Surrogate-model predictions

tetragonal Y₂BiO₂(001) on tetragonal InGaAs₂(001) [zincblende (100)] by ML-r2SCAN+rVV10 (remark: this method failed a lab check: work of separation) => W_sep 2.37 J/m²